# Output of a DFT surrogate for possibly hypothetical materials

| compound | space group | case | method | remark | transition level above valence band (0/-1) [eV] |
|---|---|---|---|---|---|
| tetragonal lutetium vanadate | #141 | Co_V | ML-HSE06 | further charges may be stable | 1.77 |
| CaV2O6 | C2/m | Fe on Ca's site | ML-HSE06 | further charges may be stable | 4.05 |
| Ga2SiS | I-42d | Mg on Ga's site | ML-r2SCAN with HSE06 band edges | further charges may be stable | 0.72 |
| tetragonal CuYOSe | #129 | substitutional vanadium on the copper site | ML-r2SCAN with HSE06 band edges | further charges may be stable | 1.90 |